These calculated values have been blurred a little, so none is exact

Crystal, Space group, Case, Theory, Remark, Result
α-Al2O3, -, single O vacancy immediately neighbouring the C-on-Al substitution, approximate HSE06, a lower state of C_Al–v_O(+4) may be missing; C_Al–v_O(+4) may not be converged; C_Al–v_O can rearrange into a lower defect, charge-conserving binding energy for C_Al(+2) + v_O(+2) → C_Al–v_O(+4) 0.1 eV
wurtzite GaN, P63mc, arsenic at a nitrogen site paired with a vacant nitrogen site, approximate HSE06, -, association energy for As_N(0) + v_N(+1) → As_N–v_N(+1) 0.36 eV
anatase TiO2, I41/amd, substitutional Mg on the Ti sublattice, approximate HSE06, the host may rearrange around Mg_Ti(+2); the host may rearrange around Mg_Ti(+1), depth of the +2/+1 level below the CBM 3.2 eV
HfSiO4, I41/amd, N on O's site next to a vacancy of O, approximate HSE06, -, ε(+1/-1) referenced to the valence band edge 4.08 eV
4H-SiC, -, extra H atom between lattice sites immediately neighbouring N on the C sublattice, approximate HSE06, -, association energy for N_C(+1) + H_i(-1) → N_C–H_i(0) 0.83 eV
"Hf0.5Zr0.5O2 in hafnia's polar orthorhombic form, with Hf and Zr in alternate (001) planes", -, Ti in place of one Hf atom next to an Y_Zr substitution, approximate HSE06, -, ε(-2/-3) − E_V 5.51 eV
monoclinic HfO2, -, carbon substituting for oxygen paired with tantalum in place of one hafnium atom, approximate HSE06, -, ε(+3/+2) − E_V 2.56 eV
β-Si3N4, -, nearest-neighbor pair of P replacing a Si atom and C on the Si site, approximate HSE06, -, ε(+1/0) above the valence band maximum 2.8 eV
α-quartz SiO2, -, N at a site normally held by O immediately neighbouring Zr on the Si sublattice, approximate HSE06, -, "binding energy, neutral complex from neutral partners 0.1 eV"
silicon, -, Al-on-Si substitution as a nearest neighbour of P on the Si sublattice, approximate HSE06, -, complex binding energy with E_F at the conduction band's bottom 0.9 eV
h-BN, P63/mmc, magnesium atom occupying a boron site beside a carbon atom occupying a nitrogen site, approximate HSE06, -, fixed-charge binding energy (q = 0) 1.24 eV
diamond, -, 1NN complex of Sn at a site normally held by C with a single Ge atom replacing C, approximate HSE06, Ge_C–Sn_C(+1) may not be converged; Ge_C–Sn_C(0) may not be converged, transition level for +1/0 relative to the VBM 1.3 eV
AlN, -, "+1 state of interstitial Ga atoms, wurtzite", approximate HSE06, -, migration energy (within the (0 0 1) plane) 0.27 eV
Si2N2O, Cmc21, H_i defect as a nearest neighbour of an interstitial H atom, approximate HSE06, -, +2/0 level below the conduction band minimum 4.99 eV
baddeleyite (ZrO2), -, substitutional La on the Zr site in the first coordination shell of Y occupying one Zr site, approximate HSE06, -, pair binding energy for a Fermi level at mid-gap -0.12 eV
zinc-blende BAs, -, As_B-As_B complex, approximate HSE06, -, binding energy for all-neutral constituents 1.06 eV
hexagonal La2O3, -, N at a site normally held by O with a single N atom replacing O as its nearest neighbour, approximate HSE06, N_O–N_O(+4) may not be converged; a level of N_O–N_O may be missing, +4/+3 level relative to the VBM 2.48 eV
ZrSiO4, I41/amd, complex of the Al_Si substitutional defect and the La_Zr substitutional defect at nearest-neighbour separation, approximate HSE06, the host may rearrange around Al_Si–La_Zr(+1), pair binding energy (Al_Si(+1) + La_Zr(0) → Al_Si–La_Zr(+1)) 0.52 eV
β-Ga2O3, C2/m, Ge on Ga's site next to Hf on Ga's site, approximate HSE06, -, equilibrium binding energy at the conduction band's bottom -0.44 eV
zinc-blende InP, F-43m, Sn on In's site next to a vacancy of P, approximate HSE06, -, charge-conserving binding energy for Sn_In(+1) + v_P(+1) → Sn_In–v_P(+2) 0.17 eV